Machine-learning estimates, not calculations

[estimated r²SCAN+rVV10] LiF(100) (Fm-3m) with a Ti3AlC(100) (Pm-3m) overlayer (remark: this method failed a lab check: work of separation): work of separation = 1.1 J/m^2
[estimated r²SCAN+rVV10] Li2AgSb(110) (F-43m) with a Rb2CaH4(001) (I4/mmm) overlayer: work of separation = 0.5 J/m^2
[estimated r²SCAN+rVV10] In(110) (I4/mmm) with a RhSi(111) (P2_13) overlayer: work of separation = 2.6 J/m^2
[estimated r²SCAN+rVV10] Nb5Si3(110) (I4/mcm) with a NiGe(011) (Pnma) overlayer: work of separation = 3.4 J/m^2